These calculated values have been blurred a little, so none is exact.

[approximate HSE] The E_mig for 3D diffusion for interstitial platinum (Pt_i) diffusion in fluorite-type CaF2 (2+ charge state) is 2.37 eV.
Evaluating the hole Schottky barrier for the CoSi/Si(111) metal-semiconductor junction, with segregated Te (remark: this method failed its lab check) with approximate r²SCAN with HSE06 band edges gives about 1.00 eV.
[approximate r²SCAN] The E(impurity in Ge) − E(impurity in Si) for interstitial Br at the Ge/Si(111) interface (1.95×10¹⁴ per cm²) (remark: another sort of site lies lower) is -0.55 eV.
The table lists the approximate r²SCAN lowest energy found at a separation of 3.85 Å relative to the nearest-neighbor pair (charge state 0) for a lanthanum–lanthanum defect pair (La_Al–La_Al) in alpha-Al2O3 (#167) as 1.3 eV.
Within approximate HSE, the (2−/0) transition level above the valence band for a vacancy of Si next to a vacancy of Si in 3C-SiC (F-43m) (remark: v_Si–v_Si(0) can rearrange into a lower defect; v_Si–v_Si(-2) can rearrange into a lower defect) comes to about 1.73 eV.
In the case of V_O-mediated S_O diffusion in rutile TiO2 (2+ charge state), the maximum saddle-point energy of jumps in which the solute moves from approximate r²SCAN is 0.1 eV.
Density functional theory with approximate HSE puts the (2−/−) double acceptor level below the conduction band for a cadmium–zinc defect pair (Cd_Ga–Zn_Ga) in wurtzite GaN at 2.31 eV.
